{"formula": "CrGa(BrO3)F2", "sg": "P63/m, #176", "case": "(10-10) face, from the bulk band edges", "xc": "ML-HSE", "valence band maximum below the vacuum level [eV]": 9.02}
{"formula": "amorphous Al2O3/crystalline Mo3Sc interface, with 7 O/nm² at the interface", "xc": "ML-r²SCAN", "remark": "a learned potential made the glass", "unrelaxed work of separation [J m-2]": 2.66}
{"formula": "Cs4KCuSb2", "sg": "R-3m", "xc": "ML-r²SCAN+rVV10", "hole effective mass [m0]": 1.26}
{"formula": "a-Se0.58Sb0.21Te0.16Si0.05", "xc": "ML-r²SCAN", "remark": "a learned potential made the glass", "static relative permittivity εr": 21.9}
{"formula": "Ac2Mn3Ga5Ni6Pt4", "sg": "I4/mmm, #139", "xc": "ML-r²SCAN", "estimated band gap [eV]": 0.00}
{"formula": "F-43m BeTe(110) on F-43m InAs(110)", "xc": "ML-r²SCAN+rVV10 with HSE06 band edges", "valence band lineup (film measured from the substrate) [eV]": -0.20}
{"formula": "NaCoTaO4", "sg": "Pc", "case": "(10-1) surface, from the bulk band edges", "xc": "ML-HSE", "valence band maximum below the vacuum level [eV]": 6.10}
{"formula": "Mg6BaO8", "sg": "P21", "case": "N on O's site", "xc": "an ML model of the study of a defect (r²SCAN, against HSE06's band edges)", "remark": "further charges may be stable", "formation energy of the defect with the Fermi level at mid-gap, under growth conditions that favour it [eV]": 3.08}
{"formula": "Dy2MgSe4", "sg": "I-42d, #122", "xc": "ML-r²SCAN", "remark": "4f levels left out", "estimated band gap [eV]": 2.15}
{"formula": "a-Si0.63La0.22P0.15Ox", "xc": "ML-r²SCAN+rVV10", "remark": "a learned potential made the glass", "ΔEf [eV/atom]": -3.07}
{"formula": "Pm-3m FeRh (111) on P63/mmc WS2 (0001)", "xc": "ML-r²SCAN+rVV10 with HSE06 band edges", "remark": "this method failed a lab check", "electron injection barrier [eV]": 0.57}
{"formula": "ScCdNiZn", "sg": "F-43m", "xc": "ML-r²SCAN", "rigidity modulus [GPa]": 33.1}
{"formula": "Mg2Er on 6H-SiC(000-1)", "xc": "ML-r²SCAN", "specific interfacial energy [J m-2]": 0.97}
{"formula": "TaHg8Te2Pd5Au3", "sg": "P-4m2, #115", "xc": "ML-r²SCAN+rVV10", "bulk modulus K [GPa]": 98}
{"formula": "HfMnBi2IrRh", "sg": "P3m1", "xc": "ML-r²SCAN", "estimated band gap [eV]": 0.00}
{"formula": "monolayer SnS on AuIn2(111)", "xc": "ML-r²SCAN+rVV10 with HSE06 band edges", "remark": "this method failed a lab check", "electron injection barrier [eV]": 0.83}